ML estimates for materials that may not exist:

We ran an ML model of the study of adsorption in HSE06+D4 (starting from r2SCAN+rVV10's structures) on the (100) facet of Co21Sn2C6 (Fm-3m, #225) and found that its E_ads(S) from HSE06+D4 is -2.42 eV.

When the (001) facet of Mg4CoSi3Ge (Pmma, #51) is calculated with ML-RPBE, the ΔE_N (RPBE) is -0.15 eV.

We ran ML-RPBE on the (001) facet of MnTaN (P4/nmm, #129) and found that its ΔE_H (RPBE) is -0.04 eV.

When the (01-18) facet of Sr4CoNi3As8 (R3m, #160) is calculated with ML-r²SCAN, the r²SCAN ΔE_ads(H) is -0.23 eV.

We ran ML-RPBE on the (10-10) facet of AsAuBi2 (P-3m1, #164) and found that its ΔE_Cl (RPBE) is -0.36 eV.

We ran an ML model of the study of adsorption in HSE06 (starting from r2SCAN's structures) on the (101) facet of UCoSn (Pnma, #62) and found that its N adsorption energy (HSE06) is -1.68 eV.

When the (001) facet of Ti2GaPb3 (Amm2, #38) is calculated with an ML model of the study of adsorption in HSE06+D4 (starting from r2SCAN's structures), the E_ads(S) from HSE06+D4 is -1.86 eV.

We ran an ML model of the study of adsorption in HSE06 (starting from r2SCAN+rVV10's structures) on the (11-20) facet of Ca3Zr6InFe9Co3 (R-3m, #166) and found that its S adsorption energy (HSE06) is -3.48 eV.